Machine-learning estimates, not calculations

When I4/mmm Mn2Au(001) on P-1 HfZrO4(001) [baddeleyite (001)] is calculated with ML-predicted r2SCAN+rVV10 (remark: this method failed a lab check: work of separation), the separation work is 1.78 J/m2.
We ran ML-predicted r2SCAN+rVV10 on P-6m2 ZrTe(10-11) on Pbcn Mo2C(111) and found that its separation work is 3.25 J/m2.
We ran ML-predicted r2SCAN+rVV10 on HfS<sub>3</sub>(001) grown on CuBSe<sub>2</sub>(101) and found that its separation work is 0.43 J/m2.
When Ti<sub>6</sub>O(10-10) grown on SnSe(111) [Cmcm] is calculated with ML-predicted r2SCAN+rVV10 (remark: this method failed a lab check: work of separation), the separation work is 3.31 J/m2.
When Pt<sub>2</sub>Si(101) grown on Sn(101) is calculated with ML-predicted r2SCAN+rVV10, the separation work is 2.12 J/m2.
We ran ML-predicted r2SCAN+rVV10 on YRh<sub>2</sub>(100) grown on BaAg<sub>5</sub>(11-21) and found that its separation work is 2.39 J/m2.
When HoTl(100) grown on Mo<sub>5</sub>Si<sub>3</sub>(110) is calculated with ML-predicted r2SCAN+rVV10, the separation work is 3.52 J/m2.
When Mn<sub>2</sub>Au(001) grown on CdCN<sub>2</sub>(01-12) is calculated with ML-predicted r2SCAN+rVV10 (remark: this method failed a lab check: work of separation), the separation work is 1.19 J/m2.
When Co<sub>2</sub>Al<sub>9</sub>(101) grown on NbB<sub>2</sub>(0001) is calculated with ML-predicted r2SCAN+rVV10, the separation work is 4.57 J/m2.
When CuSe<sub>2</sub>(101) grown on As<sub>2</sub>Te<sub>3</sub>(201) is calculated with ML-predicted r2SCAN+rVV10 (remark: this method failed a lab check: work of separation), the separation work is 0.27 J/m2.
When Po(100) grown on HfRu(100) is calculated with ML-predicted r2SCAN+rVV10, the separation work is 2.76 J/m2.
When Pd(111)/B<sub>2</sub>O<sub>3</sub>(01−11) is calculated with ML-predicted r2SCAN+rVV10 (remark: this method failed a lab check: a work of adhesion's change between two substrates), the ideal work of separation (W<sub>sep</sub>) is 0.48 J/m2.
When P63/mmc Ti2GaN(0001) on P-3m1 Ba3MgNb2O9(0001) is calculated with ML-predicted r2SCAN+rVV10 (remark: this method failed a lab check: work of separation), the separation work is 1.9 J/m2.
We ran ML-predicted r2SCAN+rVV10 on SrHfO<sub>3</sub>(010) grown on GaAs(110) and found that its separation work is 0.85 J/m2.
We ran ML-predicted r2SCAN+rVV10 on LuS(100) grown on c-BN(111)B (remark: this method failed a lab check: work of separation) and found that its separation work is 2.46 J/m2.
We ran ML-predicted r2SCAN+rVV10 on ScB<sub>12</sub>(110) grown on GeSe(001) (remark: this method failed a lab check: work of separation) and found that its separation work is 1.32 J/m2.
We ran ML-predicted r2SCAN+rVV10 on WC(10-11) grown on MnPS<sub>3</sub>(001) (remark: this method failed a lab check: work of separation) and found that its separation work is 1.72 J/m2.
We ran ML-predicted r2SCAN+rVV10 on P63/mmc WB2(0001) on R-3m GaGeTe(0001) (remark: this method failed a lab check: work of separation) and found that its separation work is 1.37 J/m2.
We ran ML-predicted r2SCAN+rVV10 on Ho(0001) grown on RhSi(110) and found that its separation work is 3.59 J/m2.
We ran ML-predicted r2SCAN+rVV10 on Ti<sub>6</sub>O(0001) grown on cubic ZrO<sub>2</sub>(110) (remark: this method failed a lab check: work of separation) and found that its separation work is 3 J/m2.
We ran ML-predicted r2SCAN+rVV10 on NiSb(10-10) grown on CdF<sub>2</sub>(111) (remark: this method failed a lab check: work of separation) and found that its separation work is 0.32 J/m2.
When Fddd TiSi2(010) on P-3m1 CaMg2Bi2(0001) is calculated with ML-predicted r2SCAN+rVV10 (remark: this method failed a lab check: work of separation), the separation work is 1.55 J/m2.
When ZrSiS(001) grown on RuO<sub>2</sub>(110) is calculated with ML-predicted r2SCAN+rVV10, the separation work is 0.72 J/m2.
When Pt<sub>3</sub>Ge<sub>2</sub>(101) grown on SnTe(111) is calculated with ML-predicted r2SCAN+rVV10 (remark: this method failed a lab check: work of separation), the separation work is 0.96 J/m2.